WS(Se<sub>2</sub>S<sub>5</sub>)(SeS<sub>3</sub>) (space group Cc) by ML-r2SCAN+rVV10 shifted to the HSE06 gap -> Abbe number 6.9
Zr<sub>3</sub>Mn<sub>2</sub>Si<sub>4</sub> (space group Fm-3m) by ML-r2SCAN -> Pugh's ductility index (B/G) 1.42